# Approximate values from a learned model for materials that may not exist

Formula; Symmetry; Theory; Volume [Å³/atom]
CeV2Al20; Fd-3m; ML-r2SCAN meta-GGA; 16.3
Li2CaMg2Ge2; Immm; ML-rev-vdW-DF2; 19.7
Cs9Tl3C2O22; C2/c; ML-r2SCAN meta-GGA; 20.0
Cs5CuBr4; I4/mmm; ML-r²SCAN+rVV10; 45.6
CdTh5Se4; C2/m; ML-r²SCAN+rVV10; 26.5
CaMnTi2O6; C2/c; ML-r²SCAN+U+rVV10; 12.8
Y2AgAu4Ge3; P-4m2; ML-r2SCAN meta-GGA; 20.0
Sr2MgSi3Sb4; P-4m2; ML-r²SCAN+rVV10; 27.6
Ca3Pd4As4; Immm; ML-r2SCAN meta-GGA; 19.7
ScSCl; Pmmn; ML-optB86b-vdW; 23.3
Y3Zr4SiNiPt3; Cm; ML-DFT (PBEsol); 20.4
Y6Ni2W4O11; R3m; ML-r2SCAN meta-GGA; 13.5